Source of all values: a machine-learned model estimating the named method's output, not calculations or measurements. Some random noise has been added.

What does surrogate HSE06 give for the vacancy-dopant cluster binding energy (amount by which the neutral cluster lies below all its isolated neutral parts) of a single Mg2SbV defect in Ge (Fd-3m)? 4.85 eV.
The surrogate HSE06 prediction for the incremental interstitial binding energy of Si containing Hf at an interstitial site attached to the Bi3V complex (remark: all defects neutral) is about 1.8 eV.
Surrogate HSE06 pair binding energy (neutral charge states, negative if unbound) for Ag at a site normally held by Si and Li substituting for Ge in adjacent positions in the SiGe, ordered as zinc blende (the real alloy is random) lattice: about 1.21 eV.
Result for Nb occupying one Si site adjacent to an extra Ag atom between lattice sites in silicon, surrogate HSE06 level, pairing energy (isolated neutral defects minus neutral pair, positive if bound): 2.5 eV.
What does surrogate HSE06 give for the interstitial binding energy (relative to the existing neutral cluster and a distant neutral interstitial, positive if bound) of one Pd atom in an interstitial position added to a vacancy whose nearest neighbours include one As in silicon? 3.74 eV.
For substitutional Re with a substitutional Pd atom as its nearest neighbour in germanium, the binding energy (drop in energy from two distant neutral defects to one neutral pair) expected from surrogate HSE06 is 0.4 eV.
The short answer is that the surrogate HSE06 binding energy (separated minus paired, all defects neutral) for Pt on the Ge sublattice and the S interstitial on neighbouring sites in SiGe, ordered as zinc blende (the real alloy is random) is 0.5 eV.
With surrogate HSE06, the pair binding energy for a vacant lattice site adjacent to the Ru interstitial in Ge (remark: all defects neutral) is about 3.42 eV.
In this work, the neutral-interstitial binding energy for C at an interstitial site held at a cluster of four C substituted next to a vacancy in germanium at the surrogate HSE06 level is 3.80 eV.
Here the pairwise binding energy for the H_Ge substitutional defect and the vanadium-on-Ge substitution in adjacent positions in the SiGe lattice (remark: all defects neutral) is given by surrogate HSE06 as 2.4 eV.
The pair binding energy for the S interstitial with the Zr interstitial as its nearest neighbour in Ge (remark: all defects neutral), according to surrogate HSE06, is 1.3 eV.
Modelling a vacancy decorated with two P on adjacent substitutional sites in germanium after capturing the Hf_i defect with surrogate HSE06, one finds that the interstitial detachment energy (cost of moving the added interstitial far from the cluster, all species neutral) is 3.39 eV.
The value we adopt for the surrogate HSE06 trap binding energy (last interstitial only, all species neutral, positive if trapped) of the complex formed when one Pd atom in an interstitial position joins the MgV complex in Si (Fd-3m) is 2.97 eV.
